Calculated results with some random noise added

approximate HSE06 gives the In-Li pair (In_Hf–Li_i) in monoclinic HfO2 [#14] a binding energy for In_Hf^0 + Li_i^+ ⇌ (In_Hf–Li_i)^+ (positive = bound) of 0.15 eV.
approximate HSE06 gives the Zn-Na pair (Zn_Si–Na_i) in Si a binding energy for Zn_Si^- + Na_i^+ ⇌ (Zn_Si–Na_i)^0 (positive = bound) of 0.99 eV.
approximate HSE06 gives the Hf-vacancy pair (Hf_Ga–V_Ga) in monoclinic Ga2O3 (remark: Hf_Ga–v_Ga can rearrange into a lower defect; v_Ga can rearrange into a lower defect) a binding energy for Hf_Ga^+ + V_Ga^3- ⇌ (Hf_Ga–V_Ga)^2- (positive = bound) of 1.81 eV.
approximate HSE06 predicts that the N-N pair (N_i–N_i) in 4H-SiC [#186] (remark: N_i can rearrange into a lower defect) has a binding energy for N_i^- + N_i^- ⇌ (N_i–N_i)^2- (positive = bound) of 1.25 eV.